Estimates from a network trained on simulations for known or invented materials (not first-principles results).

- Sr3Zr2HfO9 (space group C2): ML-r²SCAN+U (remark: without LO-TO splitting) top optical phonon 828 cm-1
- LaMn₂GeN (space group Cmcm, no. 63): ML-r²SCAN (remark: without LO-TO splitting) top optical phonon 569 cm-1